Estimates for ideal, clean interfaces

compound & functional & remark & work of separation [J/m2] \\
\hline
Fe$_2$B(211)/Tc(0001) stack & ML-r²SCAN+rVV10 & - & 5.05 \\
Pt$_2$Si$_3$(10$\bar{1}$0)/AlAs(100) stack & ML-r²SCAN+rVV10 & this method failed a lab check: work of separation & 1.34 \\
Ti(0001) in contact with B-terminated ZrB$_2$(0001) & ML-r²SCAN+rVV10 & this method has passed no lab check, and failed one on pairs that react & 7.07 \\
Pd(100)/Mg$_2$PN$_3$(100) stack & ML-r²SCAN+rVV10 & this method failed a lab check: work of separation & 1.69 \\
cubic ZrO$_2$(111)/cubic GaN(111)A stack & ML-r²SCAN+rVV10 & - & 2.21 \\
F-43m CdS(110) on F-43m ZnTe(100) & ML-r²SCAN+rVV10 & - & 0.59 \\
LaPb$_3$(110)/GaF$_3$(01$\bar{1}$2) stack & ML-r²SCAN+rVV10 & this method failed a lab check: work of separation & 1.16 \\
Pt(111)/Ag$_2$O(100) stack & ML-r²SCAN+rVV10 & this method failed a lab check: work of separation & 2.46 \\
Co$_2$AlSi$_2$(0001)/InSb(100) stack & ML-r²SCAN+rVV10 & this method failed a lab check: work of separation & 1.07 \\
P4/mmm FePt(100) on F-43m AlP(110) & ML-r²SCAN+rVV10 & this method failed a lab check: work of separation & 2.42 \\
Ac(111)/SrZnO$_2$(001) stack & ML-r²SCAN+rVV10 & this method failed a lab check: work of separation & 1.48 \\
C2/m Ni3Sn4(100) on P63/mmc Er(0001) & ML-r²SCAN+rVV10 & - & 3.45 \\
Pbam Ru5Si3(110) on Pnma LaInO3(100) & ML-r²SCAN+rVV10 & this method failed a lab check: work of separation & 2.24 \\
P63/mmc Tm(0001) on R-3m PdCoO2(0001) & ML-r²SCAN+rVV10 & - & 6.32 \\
Pd$_7$Se$_4$(100)/NbGa$_3$(001) stack & ML-r²SCAN+rVV10 & - & 2.57 \\
Fd-3m YRh2(100) on I-4 Cu2ZnSnS4(100) & ML-r²SCAN+rVV10 & this method failed a lab check: work of separation & 2.98 \\